Machine-learning estimates, not calculations

## ferroelectric orthorhombic HfO2, extra, interstitial Na atom beside S in place of one O atom
surrogate HSE06 results
binding energy (positive if they attract) (between neutral defects): 0.27 eV